ML-DFT (r2SCAN) gives CaErSe2 (space group P4/mmm) an electron-phonon resistivity at 300 K of 22.2 μΩ·cm.